Surrogate-model predictions

Compound	Method	Remark	Work of interfacial separation [J/m^2]
tetragonal TaMoN (001)/cubic ZrRh3 (100) stack	ML-r2SCAN+rVV10	-	2.97
α-Al (100)/orthorhombic Cu2GeTe3 (010) stack	ML-r2SCAN+rVV10	-	0.98
cubic ZrIr3 (100)/trigonal Co2AlSi2 (01-11) stack	ML-r2SCAN+rVV10	-	5.38
P63/mmc Ti3AlC2(0001) on Pm-3m LaB6(111)	ML-r2SCAN+rVV10	-	3.85
WC-type MoP (0001)/NaCl-type LaBi (100) stack	ML-r2SCAN+rVV10	-	2.43
monoclinic ZrTe3 (10-1)/β-WP2 (111) stack	ML-r2SCAN+rVV10	-	1.12
TaN (11-20) [P-62m]/anti-ThCr2Si2-type Gd2BiO2 (103) stack	ML-r2SCAN+rVV10	-	1.64
tetragonal SnO (001)/cubic AgBr (100) stack	ML-r2SCAN+rVV10	-	0.52
tetragonal Sn (100)/cubic Ge (110) stack	ML-r2SCAN+rVV10	this method failed a lab check: work of separation	1.33
cubic HfW2 (111)/cubic NiMnSb (111) stack	ML-r2SCAN+rVV10	-	4.22
AlB2-type YSi2 (10-10)/spinel Co3O4 (100) stack	ML-r2SCAN+rVV10	this method failed a lab check: work of separation	3.9
Pmmn RuB2(001) on P42/mnm TiO2(101)	ML-r2SCAN+rVV10	this method failed a lab check: work of separation	2.15